Surrogate-model predictions for materials that may not exist (not first-principles results).

According to ML-r²SCAN, amorphous Co57Mg18Hf18B7 oxide (remark: a learned potential made the glass) has an ε$_{s}$ of 13.8.
At the ML-r²SCAN level, amorphous HfO$_{2}$-ZrO$_{2}$-Y$_{2}$O$_{3}$ (37.6 mol% ZrO$_{2}$ and 17.6 mol% Y$_{2}$O$_{3}$, balance HfO$_{2}$) (remark: a learned potential made the glass) shows an ε$_{s}$ of 20.9.
According to ML-r²SCAN, amorphous Si$_{0.72}$B$_{0.28}$O$_{0.84}$N$_{0.68}$ (remark: a learned potential made the glass) has an ε$_{s}$ of 5.27.
At the ML-r²SCAN level, amorphous B65N25Ta10 oxide (remark: a learned potential made the glass) shows an ε$_{s}$ of 6.17.
According to ML-r²SCAN, amorphous Hf$_{0.71}$Si$_{0.29}$O$_{2}$ (remark: a learned potential made the glass) has an ε$_{s}$ of 13.2.
At the ML-r²SCAN level, amorphous Ga$_{38}$Te$_{34}$Al$_{21}$Sb$_{7}$ (remark: a learned potential made the glass) shows an ε$_{s}$ of 17.4.
According to ML-r²SCAN, amorphous ZnO/P$_{2}$O$_{5}$-doped WO$_{3}$ (12.4 mol% ZnO and 3.6 mol% P$_{2}$O$_{5}$) (remark: a learned potential made the glass) has an ε$_{s}$ of 10.4.
At the ML-r²SCAN level, amorphous Bi$_{2}$O$_{3}$-B$_{2}$O$_{3}$-TiO$_{2}$ (17.3 mol% B$_{2}$O$_{3}$ and 7.7 mol% TiO$_{2}$, balance Bi$_{2}$O$_{3}$) (remark: a learned potential made the glass) shows an ε$_{s}$ of 24.2.
At the ML-r²SCAN level, amorphous SnO$_{2}$-WO$_{3}$-Ga$_{2}$O$_{3}$ (27.2 mol% WO$_{3}$ and 8.7 mol% Ga$_{2}$O$_{3}$, balance SnO$_{2}$) (remark: a learned potential made the glass) shows an ε$_{s}$ of 13.3.
At the ML-r²SCAN level, amorphous Sr52Si42B6 oxide (remark: a learned potential made the glass) shows an ε$_{s}$ of 9.4.
According to ML-r²SCAN, amorphous HfO$_{2}$-Al$_{2}$O$_{3}$-ZrO$_{2}$ (22 mol% Al$_{2}$O$_{3}$ and 11 mol% ZrO$_{2}$, balance HfO$_{2}$) (remark: a learned potential made the glass) has an ε$_{s}$ of 16.1.
At the ML-r²SCAN level, amorphous Si$_{0.78}$Al$_{0.22}$O$_{0.2}$N$_{1.13}$ (remark: a learned potential made the glass) shows an ε$_{s}$ of 8.6.
At the ML-r²SCAN level, amorphous SnO$_{2}$-Ga$_{2}$O$_{3}$-GeO$_{2}$ (17.6 mol% GeO$_{2}$ and 9.9 mol% Ga$_{2}$O$_{3}$, balance SnO$_{2}$) (remark: a learned potential made the glass) shows an ε$_{s}$ of 13.4.
At the ML-r²SCAN level, amorphous Ti88Ca12 oxynitride with 19% N (remark: a learned potential made the glass) shows an ε$_{s}$ of 31.2.
According to ML-r²SCAN, amorphous SiO$_{2}$-doped Ta$_{2}$O$_{5}$ (7.7 mol% SiO$_{2}$) (remark: a learned potential made the glass) has an ε$_{s}$ of 18.2.
According to ML-r²SCAN, amorphous Al48Zr28Ga22Ti2 oxide (remark: a learned potential made the glass) has an ε$_{s}$ of 13.4.
According to ML-r²SCAN, amorphous Ta48La33Ti19 oxide (remark: a learned potential made the glass) has an ε$_{s}$ of 21.7.
According to ML-r²SCAN, amorphous Ge$_{38}$Se$_{31}$Te$_{31}$ (remark: a learned potential made the glass) has an ε$_{s}$ of 17.7.
According to ML-r²SCAN, amorphous Te$_{63}$In$_{20}$Si$_{17}$ (remark: a learned potential made the glass) has an ε$_{s}$ of 15.8.
According to ML-r²SCAN, amorphous Mo71P17La12 oxide (remark: a learned potential made the glass) has an ε$_{s}$ of 11.7.
At the ML-r²SCAN level, amorphous Si$_{0.77}$Zr$_{0.23}$O$_{0.6}$N$_{0.93}$ (remark: a learned potential made the glass) shows an ε$_{s}$ of 10.6.
At the ML-r²SCAN level, amorphous Ga$_{2}$O$_{3}$-doped SiO$_{2}$ (2 mol% Ga$_{2}$O$_{3}$) (remark: a learned potential made the glass) shows an ε$_{s}$ of 3.88.
At the ML-r²SCAN level, amorphous HfO$_{2}$-K$_{2}$O (33.3 mol% K$_{2}$O, balance HfO$_{2}$) (remark: a learned potential made the glass) shows an ε$_{s}$ of 12.5.
According to ML-r²SCAN, amorphous ZrO$_{2}$-BaO (39 mol% BaO, balance ZrO$_{2}$) (remark: a learned potential made the glass) has an ε$_{s}$ of 18.3.